# Predictions of a model fitted to DFT for materials that may not exist (not first-principles results)

Compound	Symmetry	Case	Functional	Remark	Result
amorphous Hf74Ga26 oxynitride with 20% N	-	-	ML-r2SCAN+rVV10	a learned potential made the glass	formation energy -2.94 eV/atom
HgZn2Si3As6 (310) surface	#5	-	ML-r2SCAN+rVV10	-	surface energy 0.82 J/m2
LiRuAsP	Pm	(001) surface	ML-r2SCAN	-	work function 3.90 eV
SiO2/HfO2 (amorphous, oxide dipole layer with Ho/Rh = 50/50)	-	-	ML-r2SCAN	a learned potential made the glass; this method failed a lab check; the HfO2 is largely crystalline	threshold shift -0.414 V
TlInSe2(110)/NbFeSb(110) heterojunction	-	-	ML-r2SCAN+rVV10 with HSE06 band edges	-	valence offset (film less substrate) -0.55 eV
Cu3TaSe4(100)/SrZnF4(001) interface	-	-	ML-r2SCAN+rVV10	this method failed a lab check	work of separation 0.58 J/m²
C6H6N2O4	#7	-	ML-r2SCAN+rVV10	-	hole mass 5.8 m_e
AgAlSe2	#122	substitutional arsenic impurity at the selenium site (As(Se))	ML-HSE06	further charges may be stable	transition level above valence band (0/-1) 1.14 eV